NbPt2/ZnO(000-1) contact
functional: ML-r²SCAN
interfacial energy σ: 0.85 J m⁻²

ZrSi2/AlN(000-1) contact
functional: ML-r²SCAN
interfacial energy σ: 1.74 J m⁻²

ZrCu5/diamond(111) contact
functional: ML-r²SCAN
interfacial energy σ: 2.85 J m⁻²

Ni2In/H-terminated diamond(100) contact
functional: ML-r²SCAN
interfacial energy σ: 0.86 J m⁻²

LaNi3/ZnS(110) contact
functional: ML-r²SCAN
interfacial energy σ: -1.38 J m⁻²

Ti5Sn3/Si(100) contact, with Cl segregation
functional: ML-r²SCAN
interfacial energy σ: -0.05 J m⁻²

TiNi2Ga/ZnTe(001) contact
functional: ML-r²SCAN
interfacial energy σ: 0.82 J m⁻²

V3Si/Ga2AsSb(001) contact
functional: ML-r²SCAN
interfacial energy σ: 0.98 J m⁻²

W/6H-SiC(0001) contact
functional: ML-r²SCAN
interfacial energy σ: 2.50 J m⁻²

Na/ZnSe(001) contact
functional: ML-r²SCAN
interfacial energy σ: -2.53 J m⁻²

VRh3 on InGaAs2(001)
functional: ML-r²SCAN
interfacial energy σ: 0.60 J m⁻²

Nb3Ir/SiGe(100) contact
functional: ML-r²SCAN
interfacial energy σ: 0.60 J m⁻²

VN/CdS(10-10) contact
functional: ML-r²SCAN
interfacial energy σ: 0.56 J m⁻²

IrSn2 on CdSe(0001)
functional: ML-r²SCAN
interfacial energy σ: 0.71 J m⁻²

VPd2 on AlGaN2(000-1)
functional: ML-r²SCAN
interfacial energy σ: 1.53 J m⁻²

VP/O-terminated diamond(111) contact
functional: ML-r²SCAN
interfacial energy σ: -4.30 J m⁻²